## Ba5F22Zr3 in #18, (011) surface plane
ML-r2SCAN results
estimated surface electronic gap: 5.8 eV